Rough figures, taken from calculations and perturbed at random.

Q: What is the approximate r2SCAN solute–vacancy binding energy E_b (E_b > 0 for attraction) for diffusion of the W_Ni-Vac_Ni complex in Ni (nickel)? A: 0.07 eV.
Q: What is the approximate r2SCAN solute–vacancy binding energy E_b (E_b > 0 for attraction) for Mg migration by the vacancy mechanism in Rh (Fm-3m, fcc, on Rh's site, paired with a vacancy of Rh)? A: about 0.01 eV.
Approximate r2SCAN puts the solute–vacancy binding energy E_b (E_b > 0 for attraction) for diffusion of the Ti_Ni-Vac_Ni complex in Ni (nickel) at about 0.13 eV.
Approximate r2SCAN predicts the solute–vacancy binding energy E_b (E_b > 0 for attraction) for diffusion of the Ga_Mo-Vac_Mo complex in Mo (molybdenum) to be 0.29 eV.
Approximate r2SCAN puts the solute–vacancy binding energy E_b (E_b > 0 for attraction) for diffusion of the Ni_Rh-Vac_Rh complex in Rh (rhodium metal) at about 0.0 eV.
This section concerns diffusion of the In_Ni-Vac_Ni complex in Ni (nickel), whose solute–vacancy binding energy E_b (E_b > 0 for attraction) in approximate r2SCAN is about 0.41 eV.
In this work, the solute–vacancy binding energy E_b (E_b > 0 for attraction) for diffusion of the Re_Ti-Vac_Ti complex in hcp titanium at the approximate r2SCAN level is 0.27 eV.
Estimated solute–vacancy binding energy E_b (E_b > 0 for attraction) for vacancy-mediated vanadium diffusion on the tungsten sublattice in W (tungsten) (approximate r2SCAN): -0.03 eV.
In this work, the solute–vacancy binding energy E_b (E_b > 0 for attraction) for diffusion of the W_Mo-Vac_Mo complex in Mo (molybdenum) at the approximate r2SCAN level is 0.0 eV.
[approximate r2SCAN] The solute–vacancy binding energy E_b (E_b > 0 for attraction) for diffusion of the Co_Rh-Vac_Rh complex in Rh (rhodium metal) is -0.04 eV.
Within approximate r2SCAN, the solute–vacancy binding energy E_b (E_b > 0 for attraction) for diffusion of the Mo_Au-Vac_Au complex in Au (gold) comes to 0.04 eV.
For reference, the approximate r2SCAN solute–vacancy binding energy E_b (E_b > 0 for attraction) for Ta migration by the vacancy mechanism in Ti (P63/mmc, hcp, on Ti's site, paired with a vacancy of Ti) is 0.0 eV.
Approximate r2SCAN | diffusion of the Mn_Rh-Vac_Rh complex in Rh (rhodium metal) | solute–vacancy binding energy E_b (E_b > 0 for attraction) | about -0.06 eV
The approximate r2SCAN result for the solute–vacancy binding energy E_b (E_b > 0 for attraction) of diffusion of the Pt_W-Vac_W complex in W (tungsten) is 0.8 eV.
For diffusion of the Pd_Rh-Vac_Rh complex in Rh (rhodium metal), the solute–vacancy binding energy E_b (E_b > 0 for attraction) expected from approximate r2SCAN is 0.04 eV.
This section concerns diffusion of the Ta_Al-Vac_Al complex in Al (aluminum), whose solute–vacancy binding energy E_b (E_b > 0 for attraction) in approximate r2SCAN is 0.08 eV.
The approximate r2SCAN result for the solute–vacancy binding energy E_b (E_b > 0 for attraction) of diffusion of the In_Rh-Vac_Rh complex in Rh (rhodium metal) is 0.29 eV.
At the approximate r2SCAN level, the solute–vacancy binding energy E_b (E_b > 0 for attraction) for diffusion of the Mn_Ag-Vac_Ag complex in Ag (elemental silver) is about 0.04 eV.
